Approximate values: calculated results with some random noise added.

Estimated partition energy E_part (in In0.5Ga0.5P − in GaAs) for Sc substituting for Ga or In at the In0.5Ga0.5P/GaAs(001) interface (incorporated dose: 1.56x10^14 at/cm2) (approximate HSE06): about -0.51 eV.
The approximate r2SCAN value of the energy of the lowest-lying structure found with net charge -2 and pair distance 4.35 Å, referenced to the closest pair for F on O's site next to a vacancy of Al in rhombohedral LaAlO3 (R-3c) is 0.76 eV.
Density functional theory with approximate r2SCAN puts the bulk-to-interface segregation energy ΔE_seg (GaSb bulk reference) for InAs on (001) GaSb with Ge substitution for Ga at the interface (incorporated dose: 1.33x10^14 at/cm2) at 0.0 eV.
What does approximate r2SCAN give for the solute–vacancy pair binding energy (negative = repulsive) of the copper–vacancy pair moving on the platinum sublattice in fcc platinum? -0.01 eV.
If you need the binding energy for (Al_In-Mo_In)⁺² from Al_In⁰ + Mo_In⁺² (> 0 is attractive) for a defect pair of indium-site aluminum and indium-site molybdenum (Al_In–Mo_In) in bixbyite indium oxide, approximate r2SCAN gives about 0.21 eV.
Within the approximate HSE06 + SOC approximation, the valence band step from the second layer to the first layer for the junction between SiSn (Sn fraction 0.0625) and SiGe (Ge fraction 0.5) grown on Si0.5Ge0.5(110) takes the value about -0.19 eV.
The entry for C for Si in plane 1 (site 3, with 2 Ti and 3 Si as neighbours) at a contact of amorphous Ti0.50Si0.50 on Si, sample 4 records the approximate r2SCAN (VASP, relaxed, k points: 4) ΔE_seg (bulk reference) as -0.86 eV.
In approximate r2SCAN+rVV10 with HSE06 band edges, the Schottky barrier Φp associated with a Sb (0001) [R-3m]/K2Se (110) [Fm-3m] Schottky contact (remark: this method failed a lab check: a barrier's change between two metals on one substrate) is 1.86 eV.
The predicted valence band step from the second layer to the first layer for the junction between InGaAs (In fraction 0.5) and In0.6875Al0.3125As0.5P0.5 grown on InP(001), using approximate HSE06 + SOC, is about 0.37 eV.
When a HfN (100) [Fm-3m]/Li2AgSb (110) [F-43m] Schottky contact (remark: this method failed a lab check: a barrier's change between two metals on one substrate) is treated with approximate r2SCAN+rVV10 with HSE06 band edges, the Schottky barrier Φp is about 0.00 eV.
Q: What is the approximate HSE06 E_CBM - E(+2/+1) for a defect pair of nitrogen-site sulfur and the nitrogen self-interstitial (S_N–N_i) in wurtzite aluminum nitride (remark: the host may rearrange around S_N–N_i(+2))? A: about 4.3 eV.
Approximate PBE0 predicts the E(-2/-3) - E_VBM for C on Al's site next to Hf on Al's site in α-Al2O3 (R-3c) (remark: C_Al–Hf_Al(-2) has rearranged away from the named sites; C_Al–Hf_Al(-3) has rearranged away from the named sites; the host may rearrange around C_Al–Hf_Al(-3)) to be about 6.9 eV.
Estimated energy of the lowest-lying structure found with net charge -2 and pair distance 4.7 Å, referenced to the closest pair for a defect pair of arsenic-site silicon and gallium-site zinc (Si_As–Zn_Ga) in zinc-blende gallium arsenide (approximate r2SCAN): -0.28 eV.
This section concerns TaSb2 (10-1) [C2/m]/MnIr (110) [P4/mmm], whose work per unit area to separate the interface into two free surfaces in approximate r2SCAN+rVV10 is about 2.9 J/m².
The upper bound to the energy barrier for migration in three dimensions for diffusion of interstitial indium in rhombohedral lithium tantalate (+3 charge state), according to approximate r2SCAN, is about 3.85 eV.
The approximate r2SCAN solute–vacancy pair binding energy (negative = repulsive) for Ta migration by the vacancy mechanism in Mo (Im-3m, bcc, on Mo's site, paired with a vacancy of Mo) is -0.04 eV.
